Properties predicted by machine learning

We ran ML-r2SCAN+rVV10 on La5Mo2H5Se8 (space group Pmm2) and found that its shear modulus of elasticity is 45.6 GPa.

When a neutral vacancy on the selenium sublattice (V<sub>Se</sub>) in Fe<sub>3</sub>AlSe<sub>4</sub> (space group R3, no. 146) (under selenium-rich conditions) is calculated with ML-r2SCAN+D4, the ΔE<sub>f</sub> is 3.27 eV.

When MgGd<sub>2</sub>O<sub>4</sub> (space group I4<sub>1</sub>/a, no. 88) is calculated with ML-r2SCANh (remark: without LO-TO splitting), the highest-frequency Γ mode without LO–TO splitting is 617 cm-1.

When amorphous (SnO<sub>2</sub>)<sub>0.81</sub>(Nb<sub>2</sub>O<sub>5</sub>)<sub>0.131</sub>(Ga<sub>2</sub>O<sub>3</sub>)<sub>0.06</sub> is calculated with ML-r2SCAN+rVV10 (remark: a learned potential made the glass), the dens. is 6.01 g/cm³.

When C<sub>9</sub>H<sub>16</sub>Cl<sub>2</sub>NO<sub>8</sub>Pr (space group P-1, no. 2) is calculated with ML-r2SCAN+rVV10, the m<sub>e</sub>* is 10.5 m_e.

When Mo(110) on an Al<sub>2</sub>SiO<sub>5</sub>(101) substrate is calculated with ML-r2SCAN+rVV10 with HSE06 band edges, the Schottky barrier Φ<sub>n</sub> is 2.56 eV.

We ran ML-r2SCAN+U on RbVF<sub>4</sub>·2H<sub>2</sub>O (space group C2/c, no. 15) and found that its shear modulus of elasticity is 12.7 GPa.

We ran ML-r2SCAN on Gd2BiN (space group P4/nmm) and found that its incompressibility is 70 GPa.

We ran ML-HSE06 on N on Mo's site in MoN2H2 (space group P63/mmc) (remark: further charges may be stable) and found that its (-/0) acceptor level above the valence band is 1.27 eV.

We ran ML-r2SCAN+rVV10 on iron thioaluminate (space group I-43m, no. 217) and found that its average lattice thermal conductivity κ<sub>L</sub> at 300 K without isotope scattering (Boltzmann transport equation, r2SCAN) is 11.7 W/(m K).

When ordered Mg<sub>0.5</sub>Cd<sub>0.5</sub>Te<sub>0.5</sub>S<sub>0.5</sub> (space group Pca2<sub>1</sub>, no. 29) is calculated with ML-r2SCAN, the incompressibility is 47.4 GPa.

We ran ML-r2SCAN+rVV10 on the (10-1) surface plane of Tl<sub>2</sub>ThSe<sub>3</sub> (space group P2<sub>1</sub>/m, no. 11) and found that its surface energy per unit area is 0.28 J/m2.

When selenium vacancy diffusion in ordered Cd<sub>0.5</sub>Zn<sub>0.5</sub>Se (space group I-42d, no. 122) (ion charge: -2, path: the easiest) is calculated with ML-r2SCAN+rVV10 on a learned potential's paths, the barrier height for migration is 1.22 eV.

We ran an ML model of a dielectric-dependent hybrid+SOC on PbZr0.25Ti0.75O3/SrSnO3 on PbTiO3(001) (remark: this method failed a lab check) and found that its conduction-band offset (second layer minus the first layer) is 0.41 eV.

When the (031) surface of Ca2LaIr (space group Amm2) is calculated with ML-r2SCAN+rVV10, the surface energy per unit area is 0.69 J/m2.

When the (015) surface plane of ordered Ba<sub>0.5</sub>Sr<sub>0.5</sub>Ga<sub>2</sub> (space group Immm, no. 71) is calculated with ML-r2SCAN, the E<sub>vac</sub> − E<sub>F</sub> is 3.12 eV.

We ran ML-r2SCAN+rVV10 with HSE06 band edges on Tl(0001) on a Sr<sub>2</sub>TiO<sub>4</sub>(001) substrate and found that its Schottky barrier Φ<sub>n</sub> is 0.93 eV.

We ran ML-r2SCAN+rVV10 on YScC (space group P2<sub>1</sub>/m, no. 11) and found that its incompressibility is 71 GPa.

When amorphous As25Si7Se68 is calculated with ML-r2SCAN+D3 (remark: a learned potential made the glass), the estimated E<sub>g</sub> (without band tails) is 1.78 eV.

We ran ML-r2SCAN+rVV10 on ordered ScOI<sub>0.5</sub>Br<sub>0.5</sub> (space group C2/m, no. 12) and found that its m<sub>e</sub>* is 2.34 m_e.

When CsNaAgF<sub>6</sub> (space group C2, no. 5) is calculated with ML-r2SCAN, the effective hole mass is 36 m_e.

We ran ML-r2SCAN+rVV10 with HSE06 band edges on the Pb(100)/monolayer MoSSe (S side down) contact (remark: this method failed a lab check) and found that its Schottky barrier Φ<sub>n</sub> is 0.27 eV.

We ran ML-r2SCAN on Sr<sub>3</sub>YCO<sub>6</sub> (space group R-3c, no. 167) and found that its m<sub>e</sub>* is 4.7 m_e.

When nickel vacancy diffusion in NiInSe<sub>2</sub> (space group P-4m2, no. 115) (ion charge: 1, path: the easiest) is calculated with ML-r2SCAN+rVV10 on a learned potential's paths, the barrier height for migration is 0.99 eV.

When In(101) (I4/mmm)/AgAuF<sub>4</sub>(101) (I4/mcm) is calculated with ML-r2SCAN+rVV10 (remark: this method failed a lab check), the work of separation W<sub>sep</sub> is 1.87 J/m2.

We ran ML-r2SCAN+rVV10 on BaSe(100) (Fm-3m)/Li<sub>2</sub>ZrF<sub>6</sub>(10-10) (P-31m) (remark: this method failed a lab check) and found that its work of separation W<sub>sep</sub> is 0.42 J/m2.

We ran ML-r2SCAN+rVV10 with HSE06 band edges on the Cu(111)/monolayer MoSi<sub>2</sub>N<sub>4</sub> contact (remark: this method failed a lab check) and found that its Schottky barrier Φ<sub>n</sub> is 0.60 eV.

When Y<sub>2</sub>MoO<sub>6</sub>(100) (C2/c)/InGaO<sub>3</sub>(11-20) (P6<sub>3</sub>/mmc) is calculated with ML-r2SCAN+rVV10 (remark: this method failed a lab check), the work of separation W<sub>sep</sub> is 1.56 J/m2.

We ran ML-r2SCAN on NbSbO<sub>4</sub> (space group Pbcn, no. 60) and found that its ε<sub>s</sub> is 53.4.

When the (103) surface plane of Ca<sub>2</sub>Au<sub>7</sub>Al<sub>3</sub> (space group P2/m, no. 10) is calculated with ML-r2SCAN, the surface energy per unit area is 0.92 J/m2.

We ran ML-r2SCAN+rVV10 on amorphous (SiO<sub>2</sub>)<sub>0.389</sub>(ZnO)<sub>0.244</sub>(SnO<sub>2</sub>)<sub>0.256</sub>(In<sub>2</sub>O<sub>3</sub>)<sub>0.111</sub> (remark: a learned potential made the glass) and found that its tensile modulus is 92 GPa.

When the (112) surface plane of Al<sub>2</sub>B (space group I4/mcm, no. 140) is calculated with ML-PBEsol, the E<sub>vac</sub> − E<sub>F</sub> is 4.11 eV.